Estimated by a model fitted to DFT

ML-estimated HSE06 gives a nearest-neighbor pair of Y on the Ga site and Mg in place of one Ga atom in zinc-blende GaP a binding energy (Fermi level at the valence band's top) of 0 eV. ML-r2SCAN gives Pd_i in the 0 charge state in ZrSiO4 (I41/amd) (zircon-type) a migration energy of 0.14 eV. ML-predicted HSE06 predicts that La(Si) diffusing via V(Si) [+3] in 4H-SiC has an energy barrier for diffusion (excluding formation) of 5.66 eV. ML-HSE06 predicts that substitutional germanium on the magnesium sublattice next to a chromium interstitial in B1 MgO has a binding energy for E_F pinned at the valence band's top of -2.02 eV. estimated HSE06 predicts that a complex of calcium in place of one gallium atom and a Si_As substitution in zinc-blende GaAs (remark: shallow levels aren't counted) has a transition level below conduction band (0/-1) of 1.16 eV. ML-predicted HSE06 predicts that the -2 state of the Ni_Ga–V_Ga complex in GaSb (F-43m) (zinc-blende) has a long-range migration barrier of 1.72 eV. estimated HSE06 gives the nearest-neighbour configuration of As at a site normally held by O and the Be_In substitutional defect in bixbyite In2O3 (remark: shallow levels aren't counted) a thermodynamic charge transition level (+5/+4) from the valence band of 0.51 eV. ML-estimated HSE06 predicts that a nearest-neighbor pair of N replacing a P atom and Ba substituting for In in zinc-blende InP has a complex binding energy for total charge -1 of 0.73 eV. estimated HSE06 predicts that Cl on O's site next to Hf on Y's site in bixbyite Y2O3 has a binding energy (positive if they attract) (Cl_O(+1) + Hf_Y(+1) → Cl_O–Hf_Y(+2)) of -0.09 eV. ML-predicted HSE06 predicts that the W_Hf-Cr_i complex in monoclinic HfO2 (remark: shallow levels aren't counted) has an energy of the +5/+4 transition above the valence band top of 1.64 eV. ML-estimated HSE06 predicts that interstitial F next to interstitial Li in quartz (SiO2) (P3221) has a binding energy (Fermi level at the valence band's top) of -0.67 eV. surrogate HSE06 predicts that a complex of interstitial H and the Ta-on-Si substitution at nearest-neighbour separation in β-Si3N4 has an energy released by the reaction Ta_Si(-1) + H_i(-1) → Ta_Si–H_i(-2) of 0.61 eV. surrogate HSE06 predicts that the Co interstitial adjacent to Bi at a site normally held by Si in diamond cubic Si (Fd-3m) has a binding energy (attraction positive) for Bi_Si(+1) + Co_i(0) → Bi_Si–Co_i(+1) of -0.03 eV. surrogate HSE06 predicts that a complex of O in place of one N atom and W in place of one Ga atom in wurtzite GaN (P63mc) (remark: shallow levels aren't counted) has a transition level above valence band (+3/+2) of 1.1 eV. ML-estimated HSE06 gives interstitial O adjacent to one P atom in place of a host Ga atom in CuAu-type InGaAs2 (an ordered alloy) a binding energy (positive if they attract) (P_Ga(0) + O_i(0) → P_Ga–O_i(0)) of 0.49 eV. estimated HSE06 gives the N_O-S_O complex in m-ZrO2 a fixed-charge binding energy (q = +5) of 1.39 eV.